Estimated by a model fitted to DFT

surrogate r2SCAN+rVV10 run on NbPd₃(112) (I4/mmm) on a HfO₂(110) (Fm3̄m) substrate (remark: this method failed a lab check: work of separation) finished: W_sep = 2.15 J/m²
surrogate r2SCAN+rVV10 run on P-4m2 InGaAs2(001) [zincblende (100)] on Fm-3m NaBr(100) finished: W_sep = 0.45 J/m²